Surrogate-model predictions

* corundum (aluminium oxide), cadmium-yttrium pair (Cd<sub>Al</sub>–Y<sub>Al</sub>): ML-estimated HSE06 (remark: shallow levels aren't counted) transition level above valence band (0/-1) 1.23 eV
* 4H-carborundum, antimony-vacancy pair (Sb<sub>C</sub>–v<sub>Si</sub>): estimated HSE06 (remark: shallow levels aren't counted) transition level above valence band (+1/0) 0.98 eV
* HfO2 in Pca21, vacancy of Hf next to interstitial Ni: ML-HSE06 (remark: shallow levels aren't counted) transition level above valence band (-4/-5) 6.04 eV
* monoclinic zirconium oxide in #14, cadmium-yttrium pair (Cd<sub>Zr</sub>–Y<sub>Zr</sub>): surrogate HSE06 (remark: shallow levels aren't counted) transition level above valence band (+1/0) 0.4 eV
* h-boron nitride, oxygen-yttrium pair (O<sub>N</sub>–Y<sub>B</sub>): ML-estimated HSE06 (remark: shallow levels aren't counted) transition level above valence band (+1/0) 3.75 eV
* alpha-quartz silicon(IV) oxide, bromine-lutetium pair (Br<sub>O</sub>–Lu<sub>Si</sub>): surrogate HSE06 (remark: shallow levels aren't counted) transition level above valence band (+2/+1) 0.61 eV
* wurtzite aluminium nitride in #186, zinc-nitrogen pair (Zn<sub>Al</sub>–N<sub>i</sub>): ML-predicted HSE06 (remark: shallow levels aren't counted) transition level above valence band (+2/+1) 0.92 eV
* beta-gallia, lithium-nitrogen pair (Li<sub>i</sub>–N<sub>i</sub>): surrogate HSE06 (remark: shallow levels aren't counted) transition level above valence band (+2/+1) 1.99 eV
* rutile GeO2 in P42/mnm, Be on Ge's site next to Fe on Ge's site: ML-HSE06 (remark: shallow levels aren't counted) transition level above valence band (-1/-2) 1.72 eV